Estimates, from a fitted model

For each compound: ML-estimated volume per atom [Å³/atom]; ML-estimated total thermal conductivity [W/m·K]
ScTeBr = 30 2.7
K3B2P3H2O13 = 12.3 1.7
BaPb5Se4Cl4O12 = 18.9 0.69
BiMgNa4Nd2Sb6 = 29 2.4
Zn2C (Fm-3m) = 11.7 14
CuH8Cl2O4 = 10.2 2.2
CoRuC2BrO13 = 17.0 2.6
LiCeCo2O7 = 11.5 3.4
CrH9Br3As3 = 16.4 1.8
Sr2CoMoS6 = 21 1.1
Ga4GeS7 = 22 1.8
Al5Fe2 = 13.7 6.6
GaH5CNbO4F = 10.5 1.5
Bi11H9N3Na3 = 20 6.2
PdCu2 = 12.8 220
CaTl2BiPO8 = 14.2 1.1